A fitted model's guesses for materials that may not exist (not calculations)

ML-DFT-r2SCAN run on TmCrO3 (space group Pnma) (remark: 4f moments left out) finished: largest local moment = 2.33 μB
ML-DFT-r2SCAN run on orthorhombic Tb3Al8 (space group Immm, #71) finished: density of states at the Fermi level = 0.304 per eV per atom